## P6 Sc4 V7 [Im-3m, #229], neutral vacancy on the scandium sublattice (v_{Sc}), Sc-rich chemical potentials
ML-r2SCAN meta-GGA results
formation energy: 3.35 eV

## C2 Ta1 U1 [R-3m, #166]
ML-PBEsol with spin–orbit coupling results
resistivity at 300 K: 30.1 μΩ cm